Estimates from a network trained on simulations (not simulated directly).

| Crystal | Space group | Case | Theory | Remark | Result |
|---|---|---|---|---|---|
| Na3GaO2(O2) | P-1 | (001) surface | ML-r2SCAN meta-GGA | - | ionisation energy 3.77 eV |
| F-43m zinc selenide (111)A/Pnma strontium zirconate (010) stack | - | - | ML-r2SCAN+rVV10 with HSE06 band edges | - | VBM of ZnSe relative to SrZrO3 1.85 eV |
| interface between lead (001) and thorium dioxide (111) | - | - | ML-r2SCAN+rVV10 | this method failed a lab check | work of separation (WoS) 0.41 J/m^2 |
| BaCaTe2S | C2/m | - | ML-r2SCAN+rVV10 | - | bulk elastic modulus 33.3 GPa |